Surrogate-model predictions

Formula; Space group; Case; Functional; Remark; Ε(-1/-2) referenced to the valence band edge [eV]
monoclinic HfO2; P21/c; vacancy of Hf next to interstitial Cu; estimated HSE06; shallow levels aren't counted; 1.9